Surrogate-model predictions

Formula  Case  Functional  Migration barrier [eV]
rutile SnO2  migration of the vanadium interstitial, charge state +1  surrogate hybrid DFT (HSE06)  0.97
rhombohedral LaAlO3  migration of the niobium interstitial, charge state +5  estimated DFT (r2SCAN)  3.35